Task: estimate the ML-HSE06 with spin–orbit coupling result for the interface of indium antimonide with gallium antimonide, pseudomorphic on InP(001) (remark: this method failed a lab check).
Answer: CBO (GaSb − InSb) 0.49 eV

Q: What does ML-HSE06 with spin–orbit coupling give for the interface of In0.1875Al0.125Ga0.6875As with Hg0.0625Zn0.9375Se0.875Te0.125, pseudomorphic on InP(001) (remark: this method failed a lab check)?
A: The CBO (Hg0.0625Zn0.9375Se0.875Te0.125 − In0.1875Al0.125Ga0.6875As) is 0.27 eV.

Q: What does ML-HSE06 with spin–orbit coupling give for the interface of aluminum arsenide with InxAl1−xP (x = 0.1875), pseudomorphic on GaAs(001) (remark: this method failed a lab check)?
A: The CBO (In0.1875Al0.8125P − AlAs) is -0.26 eV.

Q: What does ML-HSE06 with spin–orbit coupling give for the interface of magnesium sulfide with AlxGa1−xP (x = 0.5), pseudomorphic on GaSb(110) (remark: this method failed a lab check)?
A: The CBO (Al0.5Ga0.5P − MgS) is -0.70 eV.

Task: estimate the ML-HSE06 with spin–orbit coupling result for the interface of indium phosphide with In0.5Al0.5As0.875Sb0.125, pseudomorphic on GaAs(001) (remark: this method failed a lab check).
Answer: CBO (In0.5Al0.5As0.875Sb0.125 − InP) 0.23 eV

Task: estimate the ML-HSE06 with spin–orbit coupling result for the interface of Ge1−xSnx (x = 0.03125) with Si1−xGex (x = 0.03125), pseudomorphic on Si0.75Ge0.25(001) (remark: this method failed a lab check).
Answer: CBO (Si0.96875Ge0.03125 − Ge0.96875Sn0.03125) -0.50 eV

Q: What does ML-HSE06 with spin–orbit coupling give for the interface of ZnS0.625Se0.125Te0.25 with zinc selenide, pseudomorphic on In0.125Al0.875As(001) (remark: this method failed a lab check)?
A: The CBO (ZnSe − ZnS0.625Se0.125Te0.25) is -0.09 eV.

Task: estimate the ML-HSE06 with spin–orbit coupling result for GaAs0.9375P0.0625/AlP on GaAs0.0625P0.9375(001) (remark: this method failed a lab check).
Answer: CBO (AlP − GaAs0.9375P0.0625) -0.58 eV

Task: estimate the ML-HSE06 with spin–orbit coupling result for the interface of zinc telluride with In0.25Ga0.75As0.8125Sb0.1875, pseudomorphic on InP(001) (remark: this method failed a lab check).
Answer: CBO (In0.25Ga0.75As0.8125Sb0.1875 − ZnTe) -1.27 eV

Q: What does ML-HSE06 with spin–orbit coupling give for the interface of Al0.75Ga0.25As0.8125P0.1875 with In0.5625Al0.25Ga0.1875As0.1875P0.8125, pseudomorphic on InP(001) (remark: this method failed a lab check)?
A: The CBO (In0.5625Al0.25Ga0.1875As0.1875P0.8125 − Al0.75Ga0.25As0.8125P0.1875) is -0.01 eV.

Q: What does ML-HSE06 with spin–orbit coupling give for the interface of In0.25Ga0.75As0.6875Sb0.3125 with Al0.625Ga0.375As0.4375Sb0.5625, pseudomorphic on GaAs0.9375Sb0.0625(001) (remark: this method failed a lab check)?
A: The CBO (Al0.625Ga0.375As0.4375Sb0.5625 − In0.25Ga0.75As0.6875Sb0.3125) is 0.37 eV.

Task: estimate the ML-HSE06 with spin–orbit coupling result for InAs0.6875P0.3125/In0.6875Ga0.3125As0.625Sb0.375 on In0.375Al0.625As(001) (remark: this method failed a lab check).
Answer: CBO (In0.6875Ga0.3125As0.625Sb0.375 − InAs0.6875P0.3125) 0.13 eV

Q: What does ML-HSE06 with spin–orbit coupling give for the interface of germanium with Al0.625Ga0.375As0.625P0.375, pseudomorphic on InAs(001) (remark: this method failed a lab check)?
A: The CBO (Al0.625Ga0.375As0.625P0.375 − Ge) is 0.47 eV.

Q: What does ML-HSE06 with spin–orbit coupling give for the interface of MgxZn1−xO (x = 0.375) with InxAl1−xN (x = 0.3125), pseudomorphic on ZnO(0001) (remark: this method failed a lab check)?
A: The CBO (In0.3125Al0.6875N − Mg0.375Zn0.625O) is -0.33 eV.

Task: estimate the ML-HSE06 with spin–orbit coupling result for the interface of Hg0.3125Mg0.6875Se0.9375Te0.0625 with In0.5625Al0.4375As0.5625P0.4375, pseudomorphic on InP(001) (remark: this method failed a lab check).
Answer: CBO (In0.5625Al0.4375As0.5625P0.4375 − Hg0.3125Mg0.6875Se0.9375Te0.0625) 0.43 eV

Task: estimate the ML-HSE06 with spin–orbit coupling result for the interface of HgxZn1−xS (x = 0.625) with Si1−xGex (x = 0.9375), pseudomorphic on GaAs(110) (remark: this method failed a lab check).
Answer: CBO (Si0.0625Ge0.9375 − Hg0.625Zn0.375S) 0.77 eV

Q: What does ML-HSE06 with spin–orbit coupling give for the interface of InxGa1−xAs (x = 0.25) with Al0.9375Ga0.0625As0.875Sb0.125, pseudomorphic on In0.235Ga0.765As(001) (remark: this method failed a lab check)?
A: The CBO (Al0.9375Ga0.0625As0.875Sb0.125 − In0.25Ga0.75As) is 0.51 eV.

Task: estimate the ML-HSE06 with spin–orbit coupling result for the interface of gallium phosphide with Al0.375Ga0.625As0.8125Sb0.1875, pseudomorphic on GaP(001) (remark: this method failed a lab check).
Answer: CBO (Al0.375Ga0.625As0.8125Sb0.1875 − GaP) -0.26 eV

Task: estimate the ML-HSE06 with spin–orbit coupling result for the interface of In0.75Al0.25As0.9375P0.0625 with InxAl1−xP (x = 0.5625), pseudomorphic on GaSb(110) (remark: this method failed a lab check).
Answer: CBO (In0.5625Al0.4375P − In0.75Al0.25As0.9375P0.0625) 0.36 eV

Task: estimate the ML-HSE06 with spin–orbit coupling result for the interface of In0.9375Al0.0625As0.875Sb0.125 with aluminum arsenide, pseudomorphic on In0.8125Ga0.1875As(001) (remark: this method failed a lab check).
Answer: CBO (AlAs − In0.9375Al0.0625As0.875Sb0.125) 0.71 eV

Q: What does ML-HSE06 with spin–orbit coupling give for Si/Si0.96875Ge0.03125 on GaP0.625Sb0.375(001) (remark: this method failed a lab check)?
A: The CBO (Si0.96875Ge0.03125 − Si) is 0.03 eV.

Q: What does ML-HSE06 with spin–orbit coupling give for Al0.6875Ga0.3125As0.5P0.5/AlAs0.875Sb0.125 on GaAs(001) (remark: this method failed a lab check)?
A: The CBO (AlAs0.875Sb0.125 − Al0.6875Ga0.3125As0.5P0.5) is 0.03 eV.

Q: What does ML-HSE06 with spin–orbit coupling give for Al0.1875Ga0.8125N/In0.0625Al0.9375N on AlN(0001) (remark: this method failed a lab check)?
A: The CBO (In0.0625Al0.9375N − Al0.1875Ga0.8125N) is 0.75 eV.

Q: What does ML-HSE06 with spin–orbit coupling give for the interface of In0.25Al0.125Ga0.625N with gallium nitride, pseudomorphic on AlN(0001) (remark: this method failed a lab check)?
A: The CBO (GaN − In0.25Al0.125Ga0.625N) is 0.60 eV.